Rough figures, taken from calculations and perturbed at random

Sc on the Al site paired with a Sc atom occupying an Al site in wurtzite AlN (space group P63mc) was studied in approximate HSE06, where its complex binding energy, Sc_Al(0) + Sc_Al(0) + e⁻ → Sc_Al–Sc_Al(-1) equals 0.44 eV.

Within approximate HSE06, Mg on the Hf site next to N on the O site in o-HfO2 (space group Pca21) (remark: the host may rearrange around Mg_Hf–N_O(0); the host may rearrange around Mg_Hf(0)) is found to have a binding energy (positive if they attract) (between neutral defects) of 2.61 eV.

Zinc in place of one copper atom in cuprite Cu2O was studied in approximate HSE06, where its ε(0/-1) referenced to the valence band edge equals 2.07 eV.

A single Ti atom replacing Ga in the first coordination shell of a vacancy on the O sublattice in beta-Ga2O3 was studied in approximate HSE06, where its E(+1/0) − E_VBM equals 3.19 eV.

Hf migration by the interstitial mechanism in WS2 (space group P63/mmc) (bulk 2H, charge 0) was studied in approximate r2SCAN (remark: In r2SCAN a form with the displaced host atom further from the guest, or the host further rearranged, lies up to 0.2 eV below the lowest compact form; If the spin changes on the way, to 2 unpaired electrons, the barrier in r2SCAN could be as low as 0.64 eV; If the spin changes on the way, to 2 unpaired electrons, the barrier in HSE06 could be as low as 0.69 eV), where its energy barrier for diffusion (excluding formation) (within the (0 0 1) plane) equals 0.81 eV.

Within approximate r2SCAN, interstitial Cu in charge state +1 in La2O3 (hexagonal) is found to have a migration enthalpy (within the (0 0 1) plane) of 0.34 eV.

Within approximate HSE06, the As_Si-O_C complex in 4H-SiC is found to have a transition level above valence band (+2/+1) of 0.59 eV.

Within approximate HSE06, substitutional titanium on the indium sublattice paired with a hydrogen interstitial in bixbyite In2O3 is found to have a neutral complex dissociation energy of 0.32 eV.

Within approximate HSE06, migration of interstitial Cr in ZnTe (space group F-43m) (zinc-blende, charge 0, unpaired electrons: 4) (remark: The search reached its limit of time before it had tried every likely hop, so a lower path is likelier than usual; In r2SCAN, at the highest saddle, a mostly filled level lies 0.15 eV above the host's conduction edge, so with that method's gap the defect may not hold this charge there; The lowest form's or the saddle's largest moves, in the smaller cell and then in HSE06, add up to over 0.8 Å, so HSE06's value is less sure) is found to have a migration barrier (in all three dimensions) of 0.94 eV.

A complex of the N-on-P substitution and a vacant Ga site at nearest-neighbour separation in 3C-GaP was studied in approximate HSE06 (remark: N_P–v_Ga can rearrange into a lower defect), where its -1/-2 ionization level above the VBM equals 0.77 eV.

Mn replacing a Ga atom next to S at a N site in wurtzite GaN was studied in approximate HSE06, where its complex binding energy with E_F at the conduction band's bottom equals 0.96 eV.

P on Ge's site next to a vacancy of Ge in zinc-blende SiGe (space group F-43m) (an ordered alloy) was studied in approximate HSE06 (remark: P_Ge–v_Ge(0) can rearrange into a lower defect; P_Ge–v_Ge can rearrange into a lower defect; v_Ge(0) can rearrange into a lower defect), where its neutral binding energy equals 1.12 eV.

Within approximate HSE06, N at a site normally held by O immediately neighbouring the N_O substitutional defect in InGaZnO4 (space group P2/m) (an ordered alloy) is found to have a binding energy associated with N_O(-1) + N_O(-1) → N_O–N_O(-2) of 0.24 eV.

The V_F defect as a nearest neighbour of the V_F defect in CaF2 (space group Fm-3m) was studied in approximate HSE06, where its 0/-1 level, VBM-referenced equals 8.34 eV.

Within approximate HSE06, Si substituting for Zr and one Ta atom in place of a host Zr atom side by side in monoclinic ZrO2 (remark: some electrons of Si_Zr–Ta_Zr(-2) may be the host's own) is found to have a (-1/-2) level measured from the valence band maximum of 4.98 eV.

Se on the As site paired with a As vacancy in charge state +2 in GaAs (zinc-blende) was studied in approximate r2SCAN (remark: The guest and the vacancy have formal charges of one sign, so they may repel, and be kept together only by the definition), where its hopping barrier for long-range diffusion (in all three dimensions) equals 2.53 eV.

Within approximate HSE06, C in interstitial configuration in the +2 charge state in BN (zinc-blende) is found to have a migration barrier (in all three dimensions) of 1.24 eV.

Within approximate HSE06, the Ag_Zn-V_O complex in wurtzite ZnO (space group P63mc) is found to have a location of ε(+2/+1) above the valence band edge of 0.27 eV.

Within approximate HSE06, a single Cl atom replacing O in the first coordination shell of Ca substituting for Al in α-Al2O3 (space group R-3c) is found to have a neutral-state association energy of 8.15 eV.

The W interstitial with charge 0 in MoS2 (space group P63/mmc) (bulk 2H, unpaired electrons: 2) was studied in approximate r2SCAN (remark: r2SCAN's barrier changed by +0.12 eV from the smaller supercell to the larger, so it may not be converged in the cell's size; In r2SCAN a form with the displaced host atom further from the guest, or the host further rearranged, lies up to 0.1 eV below the lowest compact form), where its kinetic barrier to long-range diffusion (within the (0 0 1) plane) equals 1.02 eV.

Within approximate HSE06, Hf on the Y site in bixbyite Y2O3 is found to have a ε(0/-1) referenced to the valence band edge of 5.64 eV.

The 1NN complex of Ge substituting for Si with the Li_i defect in α-quartz SiO2 was studied in approximate HSE06, where its E_B (neutral) equals 1.75 eV.

The Hf vacancy with a vacancy left by a missing O atom as its nearest neighbour in Hf0.5Zr0.5O2 in hafnia's polar orthorhombic form, with Hf and Zr in alternate (001) planes was studied in approximate HSE06 (remark: v_Hf–v_O(-4) may not be converged; v_Hf–v_O(-6) may not be converged), where its -4/-6 thermodynamic level (from VBM) equals 5.15 eV.

Within approximate r2SCAN, the Sn_Ni–V_Ni complex in Ni (fcc) is found to have a migration barrier (in all three dimensions) of 1.44 eV.